Estimates for ideal, clean interfaces

ML-predicted r²SCAN+rVV10 predicts that wurtzite CuI(10-10) covered by 1T-PtTe2(0001) (remark: this method failed a lab check: work of separation) has a work of separation (WoS) of 0.5 J m-2.
ML-predicted r²SCAN+rVV10 gives orthorhombic BaAg2(011) covered by tetragonal FePt(001) a work of separation (WoS) of 2.1 J m-2.
ML-predicted r²SCAN+rVV10 predicts that K(110) on CoSi2(110) (fluorite structure) (remark: this method has passed no lab check, and failed one on pairs that react) has an interfacial cleavage energy of 1.3 J m-2.
ML-predicted r²SCAN+rVV10 gives cubic CdF2(110) covered by perovskite YScO3(100) a work of separation (WoS) of 1.7 J m-2.